Surrogate-model predictions

Compound	Method	Remark	Result
hexagonal Co(0001) deposited on monoclinic In2Si2O7(110)	estimated r2SCAN+rVV10	this method failed a lab check: work of separation	work per unit area to separate the interface into two free surfaces 1.49 J m-2
cubic Ge(100) deposited on orthorhombic AlO2H(100)	estimated r2SCAN+rVV10	-	work per unit area to separate the interface into two free surfaces 0.52 J m-2
cubic Co2MnSi(111) deposited on tetragonal La2O2Te(101)	estimated r2SCAN+rVV10	this method failed a lab check: work of separation	work per unit area to separate the interface into two free surfaces 1.44 J m-2
tetragonal NbIr(101) deposited on cubic TmMg(100)	estimated r2SCAN+rVV10	-	work per unit area to separate the interface into two free surfaces 3.4 J m-2
cubic NbN(100) deposited on cubic TiPtSn(100)	estimated r2SCAN+rVV10	this method failed a lab check: work of separation	work per unit area to separate the interface into two free surfaces 1.83 J m-2
cubic Na(110) deposited on hexagonal MnBi(10-10)	estimated r2SCAN+rVV10	-	work per unit area to separate the interface into two free surfaces 1.06 J m-2
cubic Na(100) deposited on rhombohedral B6P(0001)	estimated r2SCAN+rVV10	this method failed a lab check: work of separation	work per unit area to separate the interface into two free surfaces 1.36 J m-2
Zn(0001) bonded to Si-terminated V3Si(111) (A15 type)	estimated r2SCAN+rVV10	this method has passed no lab check, and failed one on pairs that react	reversible work per unit area to separate the interface into two free surfaces 2.46 J m-2
cubic TmTl(100) deposited on trigonal Ti3O(0001)	estimated r2SCAN+rVV10	-	work per unit area to separate the interface into two free surfaces 3.35 J m-2
cubic Ag(100) deposited on cubic LaNi2(100)	estimated r2SCAN+rVV10	-	work per unit area to separate the interface into two free surfaces 2.16 J m-2
Y(0001) on BaSO4(100) (baryte structure)	estimated r2SCAN+rVV10	this method failed a lab check: a work of adhesion's change between two substrates	reversible work per unit area to separate the interface into two free surfaces 1.17 J m-2
orthorhombic PdGe(011) deposited on tetragonal WSi2(101)	estimated r2SCAN+rVV10	-	work per unit area to separate the interface into two free surfaces 2.2 J m-2
trigonal TiTe2(0001) deposited on cubic NdCd(100)	estimated r2SCAN+rVV10	-	work per unit area to separate the interface into two free surfaces 1.76 J m-2
tetragonal YSi2(101) deposited on tetragonal La2O2Te(102)	estimated r2SCAN+rVV10	this method failed a lab check: work of separation	work per unit area to separate the interface into two free surfaces 1.08 J m-2
TaN(10-10) (P-62m) deposited on rhombohedral Sr3P2O8(01-15)	estimated r2SCAN+rVV10	this method failed a lab check: work of separation	work per unit area to separate the interface into two free surfaces 1.59 J m-2
I4/mmm Sr4P2O(001) on R-3m Ba2PCl(10-14)	estimated r2SCAN+rVV10	-	work per unit area to separate the interface into two free surfaces 1.01 J m-2
Fm-3m Th(111) on R-3c Al2O3(0001)	estimated r2SCAN+rVV10	this method failed a lab check: work of separation	work per unit area to separate the interface into two free surfaces 1.78 J m-2
Pd(001) on TaN(001) (rock salt structure)	estimated r2SCAN+rVV10	this method has passed no lab check, and failed one on pairs that react	reversible work per unit area to separate the interface into two free surfaces 3.73 J m-2
cubic NbC(100) deposited on hexagonal Mo2GaC(0001)	estimated r2SCAN+rVV10	-	work per unit area to separate the interface into two free surfaces 4.01 J m-2
Pt(111) on TaN-ended Ta2N(10−11) (ε-Fe2N structure)	estimated r2SCAN+rVV10	this method has passed no lab check, and failed one on pairs that react	reversible work per unit area to separate the interface into two free surfaces 3.88 J m-2
Cu(111) on CdF2(110) (fluorite structure)	estimated r2SCAN+rVV10	this method failed a lab check: a work of adhesion's change between two substrates	reversible work per unit area to separate the interface into two free surfaces 1.05 J m-2
rhombohedral BiI3(01-12) deposited on hexagonal LaSeF(0001)	estimated r2SCAN+rVV10	-	work per unit area to separate the interface into two free surfaces 0.49 J m-2
R-3m B13C2(0001) on P3121 AlPO4(0001)	estimated r2SCAN+rVV10	this method failed a lab check: work of separation	work per unit area to separate the interface into two free surfaces 2.2 J m-2
P4/mmm NbIr(100) on Pm-3m TiRu(111)	estimated r2SCAN+rVV10	-	work per unit area to separate the interface into two free surfaces 5.29 J m-2
orthorhombic Fe3C(010) deposited on cubic PtIn2(111)	estimated r2SCAN+rVV10	-	work per unit area to separate the interface into two free surfaces 2.62 J m-2
cubic FeNi3(110) deposited on cubic SrF2(111)	estimated r2SCAN+rVV10	this method failed a lab check: work of separation	work per unit area to separate the interface into two free surfaces 0.91 J m-2
orthorhombic YGe3(010) deposited on tetragonal NbAs(001)	estimated r2SCAN+rVV10	-	work per unit area to separate the interface into two free surfaces 4.21 J m-2
cubic Ag(100) deposited on orthorhombic NbB(001)	estimated r2SCAN+rVV10	-	work per unit area to separate the interface into two free surfaces 2.47 J m-2
tetragonal TaAs(103) deposited on trigonal AgScSe2(10-10)	estimated r2SCAN+rVV10	this method failed a lab check: work of separation	work per unit area to separate the interface into two free surfaces 0.65 J m-2
Fm-3m Co(100) on Cmcm CaAg(111)	estimated r2SCAN+rVV10	-	work per unit area to separate the interface into two free surfaces 2.41 J m-2
hexagonal WN(10-12) deposited on cubic YPd3(111)	estimated r2SCAN+rVV10	-	work per unit area to separate the interface into two free surfaces 3.47 J m-2
hexagonal Ho(0001) deposited on monoclinic NbSb2(10-1)	estimated r2SCAN+rVV10	-	work per unit area to separate the interface into two free surfaces 2.51 J m-2